## Na2As2O5Br2 (space group Immm)
ML-r2SCAN shifted to the HSE06 gap results
birefringence (λ = 589 nm): 0.148

## BaSn3S4 (space group P2_1/m)
ML-r2SCAN+rVV10 shifted to the HSE06 gap results
birefringence (λ = 589 nm): 0.46

## C4H4Al2Br6N2 (space group P2_1/c)
ML-r2SCAN+rVV10 shifted to the HSE06 gap results
birefringence (λ = 589 nm): 0.146

## BaAg2SiTe3Se (space group Cm)
ML-r2SCAN+rVV10 shifted to the HSE06 gap results
birefringence (λ = 589 nm): 0.38

## NiPo(BO3)2 (space group R-3)
ML-r2SCAN shifted to the HSE06 gap with spin–orbit coupling results
birefringence (λ = 589 nm): 0.136

## Cs2Y3V3O14 (space group P-1)
ML-r2SCAN shifted to the HSE06 gap results
birefringence (λ = 589 nm): 0.070

## Ba2CuSeO6 (space group Ima2)
ML-r2SCAN shifted to the HSE06 gap results
birefringence (λ = 589 nm): 0.127

## TlNaSe2 (space group P-6)
ML-r2SCAN+rVV10 shifted to the HSE06 gap results
birefringence (λ = 589 nm): 0.48

## NH4HF2 (space group Pmna)
ML-r2SCAN+rVV10 shifted to the HSE06 gap results
birefringence (λ = 589 nm): 0.0179

## CsLiIn2Cl8 (space group R-3)
ML-r2SCAN+rVV10 shifted to the HSE06 gap results
birefringence (λ = 589 nm): 0.0179

## Sr2YSc2BiO8 (space group Amm2)
ML-r2SCAN shifted to the HSE06 gap results
birefringence (λ = 589 nm): 0.059

## CsRa4(BO3)3 (space group P2/c)
ML-r2SCAN shifted to the HSE06 gap results
birefringence (λ = 589 nm): 0.0234